Machine-learning estimates, not calculations

Crystal	System	Theory	Migration barrier [eV]
aluminium nitride	Hf_i migration, 2+ charge state	ML-predicted r2SCAN	1.89
corundum aluminium oxide	Pd_i migration, 1+ charge state	ML-predicted HSE06	1.94